These calculated values have been blurred a little, so none is exact

At the approximate HSE06 level, the complex formed by an aluminum dopant on a silicon site and silicon on the carbon site (Al(Si)–Si(C)) in 4H-SiC shows a pair binding energy for neutral defects (isolated defects minus complex) of 0.39 eV.

According to approximate HSE06, the complex formed by a calcium dopant on a hafnium site and a sulfur dopant on an oxygen site (Ca(Hf)–S(O)) in monoclinic HfO2 (remark: the host may rearrange around Ca_Hf(0)) has a pair binding energy for neutral defects (isolated defects minus complex) of 3.2 eV.

At the approximate HSE06 level, O on N's site next to a vacancy of Si in β-Si3N4 (space group P63/m) (remark: the host may rearrange around O_N–v_Si(0); O_N–v_Si can rearrange into a lower defect; v_Si can rearrange into a lower defect) shows a pair binding energy for (O(N)–V(Si))^{0} from O(N)^{+1} + V(Si)^{-1} (isolated defects minus complex) of 2.67 eV.

According to approximate HSE06, the complex formed by a lanthanum dopant on a zirconium site and a silicon dopant on a zirconium site (La(Zr)–Si(Zr)) in monoclinic ZrO2 (space group P21/c, #14) (remark: the host may rearrange around La_Zr–Si_Zr(+1)) has a pair binding energy for (La(Zr)–Si(Zr))^{+1} from La(Zr)^{0} + Si(Zr)^{+1} (isolated defects minus complex) of 1.01 eV.

According to approximate HSE06, the complex formed by silicon on the hafnium site and silicon on the hafnium site (Si(Hf)–Si(Hf)) in hafnon (HfSiO4) (remark: Si_Hf–Si_Hf(+4) may not be converged; the host may rearrange around Si_Hf(+2)) has a pair binding energy for (Si(Hf)–Si(Hf))^{+4} from Si(Hf)^{+2} + Si(Hf)^{+2} (isolated defects minus complex) of 0.94 eV.

According to approximate HSE06, the complex formed by a magnesium dopant on a hafnium site and a tantalum dopant on a hafnium site (Mg(Hf)–Ta(Hf)) in monoclinic HfZrO4 (space group Pc, #7) (long-range-ordered alloy) has a pair binding energy for (Mg(Hf)–Ta(Hf))^{-1} from Mg(Hf)^{-2} + Ta(Hf)^{+1} (isolated defects minus complex) of 0.66 eV.

According to approximate HSE06, F on O's site next to Si on In's site in bixbyite In2O3 (space group Ia-3) has a pair binding energy for Fermi level at the conduction band minimum (isolated defects minus complex) of -0.02 eV.

According to approximate HSE06, W on In's site next to interstitial H in InGaZnO4 (space group P2/m) (an ordered alloy) has a pair binding energy for (W(In)–H(i))^{+2} from W(In)^{+1} + H(i)^{+1} (isolated defects minus complex) of -0.08 eV.

According to approximate HSE06, a sulfur dopant on an oxygen site (S(O)) in α-quartz SiO2 (space group P3221, #154) has a donor level (+1/0) above Ev of 1.23 eV.

At the approximate HSE06 level, Al on Ga's site next to Al on Ga's site in β-Ga2O3 (space group C2/m) shows a pair binding energy for neutral defects (isolated defects minus complex) of 0.58 eV.

According to approximate HSE06, the complex formed by a zinc dopant on an aluminum site and the hydrogen interstitial (Zn(Al)–H(i)) in 2H-AlN has a pair binding energy for (Zn(Al)–H(i))^{0} from Zn(Al)^{-1} + H(i)^{+1} (isolated defects minus complex) of 0.68 eV.

At the approximate HSE06 level, Si on Ge's site next to interstitial O in diamond-cubic Ge (space group Fd-3m) shows a pair binding energy for neutral defects (isolated defects minus complex) of 0.92 eV.

According to approximate HSE06, the complex formed by magnesium on a lattice site and oxygen on a lattice site (Mg(C)–O(C)) in cubic diamond (C) has an acceptor level (0/-1) above Ev of 1.83 eV.

According to approximate HSE06, Ca migration by the vacancy mechanism in AlAs (space group F-43m) (zinc-blende, on Al's site, paired with a vacancy of Al, charge -4) (remark: The guest and the vacancy have formal charges of one sign, so they may repel, and be kept together only by the definition; In r2SCAN a form with the empty site further from the guest, or the host further rearranged, lies up to 0.1 eV below the lowest compact form; The r2SCAN search in 216 sites also met a path whose top is at only about 1.5 eV) has a 3D migration barrier of 2.1 eV.

At the approximate HSE06 level, C on Al's site next to Si on Al's site in alpha-Al2O3 (space group R-3c) shows an acceptor level (0/-1) above Ev of 5.48 eV.

According to approximate HSE06, the complex formed by a fluorine dopant on an oxygen site and a sodium dopant on a magnesium site (F(O)–Na(Mg)) in cubic MgO (space group Fm-3m, #225) has a pair binding energy for neutral defects (isolated defects minus complex) of 6.8 eV.